A fitted model's guesses for real and hypothetical materials:

Calculations on ordered K<sub>2.25</sub>Rb<sub>0.75</sub>GdF<sub>6</sub> in I4/mcm, No. 140 with ML-r²SCAN yield an effective mass (holes) of 34 m₀.
With ML-r²SCAN, we obtain for the (1 0 1) Ga<sub>3</sub>Ti<sub>5</sub> surface in C2/m, No. 12 a vacuum work function of 4.1 eV.